Surrogate-model predictions

Compound & Theory & Remark & Ideal work of separation (W_sep) [J/m^2] \\
\hline
film of hexagonal BaAg5(0001) on cubic ScPd3(111) & estimated r2SCAN+rVV10 & - & 2.63 \\
film of NiAs-type RhTe(10-10) on tetragonal LaCuOSe(102) & estimated r2SCAN+rVV10 & this method failed a lab check: work of separation & 0.52 \\
Fm-3m Tl2PtCl6(100) on I4/mcm TlInTe2(110) & estimated r2SCAN+rVV10 & - & 0.29 \\
I41/amd TiO2(101) on Fm-3m Na2Te(110) & estimated r2SCAN+rVV10 & - & 0.68 \\
film of tetragonal Nb3B2(100) on β-Mo2N(100) & estimated r2SCAN+rVV10 & - & 4.41 \\
Cmcm ScGe(001) on Pm-3m MgAu(110) & estimated r2SCAN+rVV10 & - & 1.63 \\
film of body-centered tetragonal In(101) on D8m V5Si3(110) & estimated r2SCAN+rVV10 & - & 2.52 \\
P63/mmc Cr2AlC(0001) on Cmc21 Mg2PN3(100) & estimated r2SCAN+rVV10 & this method failed a lab check: work of separation & 1.65 \\
film of α-W(111) on orthorhombic Ag3Sn(001) & estimated r2SCAN+rVV10 & - & 3.12 \\
film of cubic BaF2(111) on rhombohedral MgTiO3(0001) & estimated r2SCAN+rVV10 & - & 0.76 \\
film of hexagonal Tb(10-11) on trigonal La2O3(0001) & estimated r2SCAN+rVV10 & this method failed a lab check: work of separation & 1.34 \\
film of rhombohedral KLaS2(10-14) on cubic SnF3(100) & estimated r2SCAN+rVV10 & - & 0.61 \\